These calculated values have been blurred a little, so none is exact

1. β-Si3N4, carbon–magnesium defect pair (CSi–MgSi): approximate HSE06 hybrid DFT (remark: the host may rearrange around C_Si–Mg_Si(+1)) pairing energy for (C_Si-Mg_Si)^{+1} formed from C_Si^{+1} + Mg_Si^{0} (positive = bound) 2.78 eV
2. Y3Al5O12 in Ia-3d, migration of the chlorine interstitial, garnet, singly negative: approximate r2SCAN meta-GGA (remark: In r2SCAN a form with the displaced host atom further from the guest, or the host further rearranged, lies up to 0.7 eV below the lowest compact form) migration barrier along [1 -1 1] 1.02 eV
3. CaF2 in Fm-3m, yttrium–vacancy defect pair (YCa–VF): approximate HSE06 hybrid DFT pairing energy for (Y_Ca-V_F)^{0} formed from Y_Ca^{+1} + V_F^{-1} (positive = bound) 1.14 eV
4. 2H-MoS2 in P63/mmc, Se on S's site next to interstitial H: approximate HSE06 hybrid DFT (+1/0) level relative to the valence band maximum 0.53 eV
5. Ge, sulfur–oxygen defect pair (S_Ge–O_i): approximate HSE06 hybrid DFT pairing energy for (S_Ge-O_i)^{0} formed from S_Ge^{0} + O_i^{0} (positive = bound) 0.73 eV
6. C in Fd-3m, beryllium–phosphorus defect pair (BeC–PC): approximate HSE06 hybrid DFT pairing energy for (Be_C-P_C)^{0} formed from Be_C^{-1} + P_C^{+1} (positive = bound) 1.9 eV
7. 2H-WSe2 in P63/mmc, Re on W's site next to interstitial H: approximate HSE06 hybrid DFT (+2/+1) level relative to the valence band maximum 0.61 eV
8. InP, silicon–vacancy defect pair (SiIn–VIn): approximate HSE06 hybrid DFT (remark: Si_In–v_In(+1) can rearrange into a lower defect; the host may rearrange around Si_In–v_In(+1); Si_In–v_In can rearrange into a lower defect; v_In(0) can rearrange into a lower defect; the host may rearrange around v_In(0); v_In can rearrange into a lower defect) pairing energy for (Si_In-V_In)^{+1} formed from Si_In^{+1} + V_In^{0} (positive = bound) -0.11 eV
9. α-quartz SiO2 in P3221, O vacancy: approximate HSE06 hybrid DFT (remark: at or just beyond a band edge in HSE06) (-1/-2) level relative to the valence band maximum 8.26 eV
10. 4H-SiC, titanium–nitrogen defect pair (Ti_Si–N_i): approximate HSE06 hybrid DFT (remark: Ti_Si–N_i can rearrange into a lower defect) (+1/0) level relative to the valence band maximum 0.95 eV
11. Ga2O3 in C2/m, migration of the chlorine interstitial, β-phase, singly negative: approximate r2SCAN meta-GGA migration barrier along [0 1 0] 0.5 eV
12. InGaZnO4 in P2/m, hafnium–hafnium defect pair (HfIn–HfIn), ordered alloy: approximate HSE06 hybrid DFT pairing energy for neutral defects (positive = bound) 0.04 eV
13. ZrO2 in P21/c, vanadium migration by the interstitial mechanism, monoclinic, charge +5: approximate r2SCAN meta-GGA migration barrier along [1 0 1] 2.36 eV
14. Ag, migration of the oxygen interstitial: approximate r2SCAN meta-GGA migration barrier in all three dimensions 0.66 eV
15. theta-Al2O3, fluorine–gallium defect pair (FO–GaAl): approximate HSE06 hybrid DFT pairing energy for Fermi energy at the valence band edge (positive = bound) -0.21 eV
16. h-BN in P63/mmc, C on B's site next to N on B's site: approximate HSE06 hybrid DFT (remark: the host may rearrange around N_B(-1)) pairing energy for (C_B-N_B)^{-1} formed from C_B^{0} + N_B^{-1} (positive = bound) 1.45 eV